| Formula | Symmetry | Method | Remark | Result |
|---|---|---|---|---|
| triclinic Li2MnSi4O10 | P-1, triclinic | ML-r2SCAN | - | estimated band gap 2.85 eV |
| amorphous Hf-Al-O-N (cation ratio Hf:Al = 64:36, N/(N+O) = 0.48) | - | ML-r2SCAN with HSE06's shift | a learned potential made the glass; this method failed a lab check | estimated Tauc gap 3.53 eV |